These calculated values have been blurred a little, so none is exact.

Approximate HSE06 (0/+) level relative to the valence band maximum for the (H_{i} + O_{Se}) complex in 2H-tungsten(IV) selenide: 0.44 eV.
The approximate r2SCAN+rVV10 with HSE06 band edges prediction for the VBM of LaVO4 relative to Bi2Te3 of monoclinic LaVO4(001)/rhombohedral Bi2Te3(0001) is about -2.77 eV.
Next is crystalline W3HfN4 on amorphous HfO2 with 4.5 O/nm² between them (remark: a learned potential made the glass), where approximate r2SCAN puts the unrelaxed interfacial separation energy per unit area at 5.32 J m⁻².
Note on migration of the W_{Ru}–V_{Ru} pair in Ru (ruthenium metal) (P63/mmc, No. 194, hcp): diffusion activation energy with approximate r2SCAN is 5.00 eV.
For a system consisting of migration of the Sn interstitial in MoS2 (molybdenum(IV) sulfide) (P63/mmc, No. 194, bulk 2H, net charge 0, unpaired electrons: 2) (remark: r2SCAN's barrier changed by -0.24 eV from the smaller supercell to the larger, so it may not be converged in the cell's size; In r2SCAN, at the lowest form, 2.0 electrons are in levels that lie above the host's conduction edge or under 0.15 eV below it, so they may be the host's, and the defect may not hold this charge there; In r2SCAN, at the highest saddle, 1.0 electrons are in levels that lie above the host's conduction edge or under 0.15 eV below it, so they may be the host's, and the defect may not hold this charge there; If the spin changes on the way, to 0 unpaired electrons, the barrier in r2SCAN could be as low as 0.82 eV), the approximate r2SCAN migration energy for two-dimensional diffusion in the (0 0 1) plane is 0.8 eV.
Note that the approximate HSE06 3D migration energy barrier Em for migration of the Pd interstitial in C (carbon) (Fd-3m, No. 227, diamond-cubic, net charge 0) is 3.54 eV.
The table lists the approximate r2SCAN 3D migration energy barrier Em for F migration by the interstitial mechanism in In2O3 (Ia-3, bixbyite, charge -1) as 1.62 eV.
The approximate PBE0 number for the E_bind for (Ti_{Zr}-F_{i})′ formed from Ti_{Zr}× + F_{i}′ (> 0 is attractive) of the (F_{i} + Ti_{Zr}) complex in monoclinic zirconium oxide (remark: Ti_Zr–F_i can rearrange into a lower defect; F_i can rearrange into a lower defect) is about 0.0 eV.
The approximate HSE06 result for the (4+/6+) level relative to the valence band maximum of Al on Zr's site next to N on O's site in monoclinic ZrO2 (P21/c) (remark: Al_Zr–N_O(+6) has rearranged away from the named sites; Al_Zr–N_O(+6) may not be converged; Al_Zr–N_O(+4) has rearranged away from the named sites) is 0.6 eV.
The E_bind for neutral pair from neutral constituents (> 0 is attractive) obtained with approximate HSE06 for the (V_{O} + B_{Si}) complex in α-quartz silicon dioxide (P3221, No. 154) is about 3.4 eV.
Q: What is the approximate r2SCAN 3D migration energy Em (upper bound) for migration of the O_{C}–V_{C} pair in SiC (carborundum) (P63mc, No. 186, 4H, doubly positive)? A: 5.09 eV.
Evaluating the (-/+) level relative to the valence band maximum for a H_{i} center in Si2N2O (disilicon dinitride oxide) (Cmc21, No. 36) with approximate PBE0 gives about 4.33 eV.
For reference, the approximate r2SCAN energy to transfer the dopant from the GaAs interior to the interface for Cd incorporated on Al or Ga sites at the AlAs/GaAs(001) heterojunction interface (0.78×10¹⁴ atoms/cm²) is 0.0 eV.
The approximate HSE06 data give the (2-/0) level's depth below the conduction band minimum for Ca on Al's site next to Si on Al's site in alpha-Al2O3 (R-3c) as 1.0 eV.
If approximate dielectric-dependent hybrid with spin–orbit coupling is used for β-Al1.25Ga0.75O3/β-Al1.25In0.25Ga0.5O3 on β-Ga2O3(010) (remark: this method failed a lab check: barrier for holes), the resulting VBM of β-Al1.25Ga0.75O3 relative to β-Al1.25In0.25Ga0.5O3 is 0.02 eV.
